# Learned estimates of DFT results for real and hypothetical materials

compound	space group	functional	mass density [g/cm3]
Y5O7	C2/m, No. 12	ML-DFT-PBEsol	5.56
SrMnP2O7	P21/c	ML-r2SCAN+U	3.64
BaPd3Te	I4mm, No. 107	ML-DFT-r2SCAN	8.42
Ag3ScTe4	P-43m, No. 215	ML-r2SCAN+rVV10	5.64